Output of a DFT surrogate for possibly hypothetical materials.

We ran ML-r2SCAN on the HfO2/largely disordered Lu interface (remark: a learned potential made the glass) and found that its unrelaxed work of adhesion is 4.81 J/m2.